Estimated by a model fitted to DFT

1. Li2Se(110) (Fm-3m) on VFeSb(110) (F-43m): estimated r2SCAN+rVV10 work of separation W_sep 1.48 J/m2
2. WB2(0001) (P63/mmc) on Na3Sb(0001) (P63/mmc): estimated r2SCAN+rVV10 (remark: this method failed a lab check: work of separation) work of separation W_sep 1.42 J/m2
3. R-3m NaInS2(10-14) on R-3m Ba2PCl(01-12): estimated r2SCAN+rVV10 work of separation W_sep 0.46 J/m2
4. Cu(110) (Fm-3m) on TiIr3(110) (Pm-3m): estimated r2SCAN+rVV10 work of separation W_sep 3.96 J/m2
5. P63/mmc Zn(10-10) on Pnma BaBr2(101): estimated r2SCAN+rVV10 (remark: this method failed a lab check: work of separation) work of separation W_sep 0.28 J/m2
6. BN(0001) (P63/mmc) on KErTe2(0001) (R-3m): estimated r2SCAN+rVV10 work of separation W_sep 0.2 J/m2
7. SrCaSn(100) (Pnma) on Sr2Sn(100) (Pnma): estimated r2SCAN+rVV10 work of separation W_sep 1.44 J/m2
8. NiSi(001) (Pnma) on YB4(001) (P4/mbm): estimated r2SCAN+rVV10 work of separation W_sep 3 J/m2
9. Li-terminated LiAlO2(101)/CuAu(101) interface: estimated r2SCAN+rVV10 (remark: this method failed a lab check: a work of adhesion's change between two substrates) work of separation W_sep 0.55 J/m2
10. Cd(10-11) (P63/mmc) on Nb2AlC(10-10) (P63/mmc): estimated r2SCAN+rVV10 work of separation W_sep 2.01 J/m2
11. CdS(10-10) (P63mc) on Sr2NI(10-14) (R-3m): estimated r2SCAN+rVV10 work of separation W_sep 0.67 J/m2
12. BaTe(100) (Fm-3m) on HfO2(100) (P42/nmc): estimated r2SCAN+rVV10 work of separation W_sep 0.58 J/m2
13. NiGe(101) (Pnma) on BaTiSi3O9(0001) (P-6c2): estimated r2SCAN+rVV10 (remark: this method failed a lab check: work of separation) work of separation W_sep 1.12 J/m2
14. AuSn(10-10) (P63/mmc) on ZnWO4(110) (P2/c): estimated r2SCAN+rVV10 (remark: this method failed a lab check: work of separation) work of separation W_sep 0.75 J/m2
15. Mo2B(001) (I4/mcm) on VNi3(001) (I4/mmm): estimated r2SCAN+rVV10 work of separation W_sep 6.39 J/m2
16. Mg2GeO4(111) (Fd-3m) on Ca2SnO4(010) (Pbam): estimated r2SCAN+rVV10 work of separation W_sep 2.57 J/m2
17. RuAl(100) (Pm-3m) on LaRu2(110) (Fd-3m): estimated r2SCAN+rVV10 work of separation W_sep 4.95 J/m2
18. BeTe(110) (F-43m) on Ta2O5(110) (C2/c): estimated r2SCAN+rVV10 work of separation W_sep 0.46 J/m2
19. Ge3N4(10-10) (P31c) on YScO3(001) (Pnma): estimated r2SCAN+rVV10 work of separation W_sep 2.81 J/m2
20. ScPt(110) (Pm-3m) on Mo3Ge(110) (Pm-3n): estimated r2SCAN+rVV10 work of separation W_sep 3.39 J/m2
21. ZrS2(0001) (P-3m1) on Cu2CdSiTe4(001) (I-42m): estimated r2SCAN+rVV10 work of separation W_sep 0.38 J/m2
22. F-43m AlAs(100) on I4/mmm Ba2SnO4(001): estimated r2SCAN+rVV10 work of separation W_sep 1.43 J/m2
23. MgF2(100) (P42/mnm) on TiPtSn(110) (F-43m): estimated r2SCAN+rVV10 work of separation W_sep 0.79 J/m2
24. P42/mnm MgH2(110) on P63/mmc YCuO2(11-22): estimated r2SCAN+rVV10 work of separation W_sep 1.12 J/m2
25. MgPd(110) (Pm-3m) on IrGe4(0001) (P3121): estimated r2SCAN+rVV10 work of separation W_sep 2.27 J/m2
26. P63/mmc Ti3AlC2(0001) on Fd-3m LuIr2(111): estimated r2SCAN+rVV10 work of separation W_sep 5.63 J/m2
27. HfS2(0001) (P-3m1) on MgF2(101) (P42/mnm): estimated r2SCAN+rVV10 work of separation W_sep 0.24 J/m2
28. SiO2(01-11) (P3221) on Pb2O3(100) (P21/c): estimated r2SCAN+rVV10 work of separation W_sep 0.82 J/m2
29. Pnma BaCeO3(001) on Fm-3m PbSe(100): estimated r2SCAN+rVV10 work of separation W_sep 0.7 J/m2
30. Nb4N5(001) (I4/m) on NbAs(001) (I41md): estimated r2SCAN+rVV10 work of separation W_sep 3.94 J/m2
31. WSi2(101) (I4/mmm) on KLaS2(10-14) (R-3m): estimated r2SCAN+rVV10 (remark: this method failed a lab check: work of separation) work of separation W_sep 0.86 J/m2
32. Fe2O3(10-11) (R-3c) on Ca2Sn(100) (Pnma): estimated r2SCAN+rVV10 work of separation W_sep 2.6 J/m2